Estimated by a model fitted to DFT

Q: What does estimated HSE06 give for I replacing a Ge atom next to a Te_Ge substitution in diamond-cubic Ge in Fd-3m (remark: shallow levels aren't counted)?
A: The transition level below conduction band (+2/+1) is 0.28 eV.

Task: estimate the estimated HSE06 result for a complex of a single La atom replacing Hf and the Hf monovacancy at nearest-neighbour separation in monoclinic HfO2 (remark: shallow levels aren't counted).
Answer: charge transition level (0/-1) below the conduction band minimum 4.57 eV

Task: estimate the ML-predicted HSE06 result for Zr at a Ca site beside O at a F site in fluorite CaF2 (remark: shallow levels aren't counted).
Answer: E_C − ε(+1/0) 1.83 eV

Task: estimate the ML-estimated HSE06 result for a vacancy on the P site paired with an extra, interstitial Cr atom in cubic GaP (remark: shallow levels aren't counted).
Answer: depth of the -1/-2 level below the CBM 0.22 eV

Task: estimate the ML-predicted HSE06 result for a single Si atom replacing B immediately neighbouring an extra Cr atom between lattice sites in BN in F-43m (remark: shallow levels aren't counted).
Answer: +2/+1 level below the conduction band minimum 2.75 eV

Q: What does estimated HSE06 give for As on Si's site next to B on Si's site in α-quartz SiO2 (remark: shallow levels aren't counted)?
A: The depth of the +1/0 level below the CBM is 7.05 eV.

Task: estimate the estimated HSE06 result for a Mn_i interstitial beside Hf in place of one In atom in bixbyite In2O3 (remark: shallow levels aren't counted).
Answer: ε(+4/+3) measured down from the conduction band edge 1.7 eV

Q: What does ML-predicted HSE06 give for the 1NN complex of C on the O sublattice with a vacancy left by a missing Mg atom in rock-salt MgO (remark: shallow levels aren't counted)?
A: The transition level below conduction band (-3/-4) is 1.46 eV.

Q: What does ML-HSE06 give for a Fe interstitial paired with an extra, interstitial Li atom in Hf0.5Zr0.5O2 in hafnia's polar orthorhombic form, with Hf and Zr in alternate (001) planes (remark: shallow levels aren't counted)?
A: The ε(-1/-3) measured down from the conduction band edge is 0.17 eV.

Q: What does ML-HSE06 give for Si substituting for N as a nearest neighbour of Si on the N sublattice in wurtzite AlN (remark: shallow levels aren't counted)?
A: The 0/-1 level below the conduction band minimum is 2.05 eV.

Task: estimate the ML-predicted HSE06 result for C on O's site next to Mg on Al's site in θ-Al2O3 in C2/m (remark: shallow levels aren't counted).
Answer: transition level below conduction band (-2/-3) 1.25 eV

Task: estimate the ML-predicted HSE06 result for one Nb atom in place of a host Ti atom adjacent to Si at a site normally held by Ti in rutile TiO2 in P42/mnm (remark: shallow levels aren't counted).
Answer: distance of the +2/+1 level below the conduction band 3.08 eV